Surrogate-model predictions for known or invented materials (not simulated directly)

ML-r2SCAN+rVV10 run on AuIn₂(111)–single-layer MoSi₂N₄ interface finished: unrelaxed work of separation = 0.29 J/m²
an ML model of a learned potential run on amorphous Al₀.₄₈Si₀.₄₇La₀.₀₅O₀.₉₆N₀.₅₁₇ finished: density = 3.09 g/cm³
ML-r2SCAN with HSE06's shift run on amorphous La94Te6 oxide (remark: a learned potential made the glass; this method failed a lab check) finished: estimated Tauc gap = 4.31 eV
ML-r2SCAN+rVV10 run on BaYBeCuTe₃Se [Cm] finished: mean electron mass = 0.48 electron masses